Estimates for ideal, clean interfaces

Within surrogate r2SCAN+rVV10, Pnma Ca2Si(100) on F-43m TiPtSn(110) is found to have an ideal work of separation of 1.6 J m⁻².
Within surrogate r2SCAN+rVV10, F-43m BAs(111)A/P3m1 CuScS2(11-20) is found to have an ideal work of separation of 1.5 J m⁻².
Within surrogate r2SCAN+rVV10, Fm-3m YB12(110) on Cmcm CrB(010) is found to have an ideal work of separation of 4.7 J m⁻².
P4/mbm Nb3B2(100)/I41/amd YSi2(103) was studied in surrogate r2SCAN+rVV10, where its ideal work of separation equals 3.3 J m⁻².
Within surrogate r2SCAN+rVV10, P-3m1 Co2AlSi2(0001) on I4/mmm Gd2BiO2(001) is found to have an ideal work of separation of 2.4 J m⁻².
Within surrogate r2SCAN+rVV10, Pnma TiB(001)/P4/mbm Nb3Si2(100) is found to have an ideal work of separation of 4.1 J m⁻².
Pm-3m YPd3(110)/I4/mcm Ta5Si3(110) was studied in surrogate r2SCAN+rVV10, where its ideal work of separation equals 4 J m⁻².
Within surrogate r2SCAN+rVV10, P-3m1 Ba3MgNb2O9(11-20)/F-43m LiAlGe(110) is found to have an ideal work of separation of 1.2 J m⁻².
Within surrogate r2SCAN+rVV10, P6422 TaSi2(0001)/Fm-3m Na2Se(111) (remark: this method failed a lab check: work of separation) is found to have an ideal work of separation of 1 J m⁻².
Within surrogate r2SCAN+rVV10, Sc(0001) bonded to Nb-terminated NbB2(0001) (remark: this method has passed no lab check, and failed one on pairs that react) is found to have an ideal work of separation of 4.1 J m⁻².
Within surrogate r2SCAN+rVV10, P4/nmm TaMoN(001)/Fm-3m VH2(110) is found to have an ideal work of separation of 2 J m⁻².
Fm-3m Al(100)/Pnnm OsSb2(010) was studied in surrogate r2SCAN+rVV10 (remark: this method failed a lab check: work of separation), where its ideal work of separation equals 1.8 J m⁻².